Surrogate-model predictions

formula	functional	remark	work of separation W$_{sep}$ [J m-2]
orthorhombic HfSi$_{2}$(001)/orthorhombic Rb$_{2}$S$_{3}$(010) interface	ML-predicted r²SCAN+rVV10	this method failed a lab check: work of separation	1.47
trigonal CaCd$_{2}$As$_{2}$(10$\bar{1}$1)/orthorhombic Bi$_{2}$TeO$_{6}$(110) interface	ML-predicted r²SCAN+rVV10	-	1.12
tetragonal MoO$_{2}$(101)/cubic YPd$_{3}$(111) interface	ML-predicted r²SCAN+rVV10	-	2.54
cubic FeCo(110)/cubic Ge(100) interface	ML-predicted r²SCAN+rVV10	this method failed a lab check: work of separation	2.8
Pnma SrSnO3(010) on Cmcm AgCuS(010)	ML-predicted r²SCAN+rVV10	-	0.95
CsCl-type NdHg(111)/cubic Ge(111) interface	ML-predicted r²SCAN+rVV10	this method failed a lab check: work of separation	2.13
tetragonal TeO$_{2}$(101)/rhombohedral YOF(0001) interface	ML-predicted r²SCAN+rVV10	-	0.36
CaCu5-type YCo$_{5}$(10$\bar{1}$0)/tetragonal Ta$_{2}$B(101) interface	ML-predicted r²SCAN+rVV10	-	5.32
hexagonal Sr(10$\bar{1}$1)/orthorhombic InGaN$_{2}$(100) [wurtzite (11-20)] interface	ML-predicted r²SCAN+rVV10	this method failed a lab check: work of separation	2.31
pyrite-type PdAs$_{2}$(111)/cubic Ir(111) interface	ML-predicted r²SCAN+rVV10	-	3.35
I4/mmm NbPd3(101) on C2/m Y2Si2O7(010)	ML-predicted r²SCAN+rVV10	this method failed a lab check: work of separation	2.2
β-Ta$_{2}$N(11$\bar{2}$$\bar{1}$)/rhombohedral MoB$_{2}$(10$\bar{1}$1) interface	ML-predicted r²SCAN+rVV10	-	4.55